Estimated by a model fitted to DFT

formula & symmetry & case & method & remark & result \\
\hline
hexagonal BN & - & interstitial N beside substitutional Ag on the B sublattice & surrogate HSE06 & - & stabilization energy of the pair in Ag_B(+1) + N_i(+1) → Ag_B–N_i(+2) 2.63 eV \\
monoclinic HfO2 & P21/c & C substituting for O as a nearest neighbour of the B_Hf substitutional defect & estimated HSE06 & shallow levels aren't counted & transition level above valence band (+1/-3) 3.73 eV \\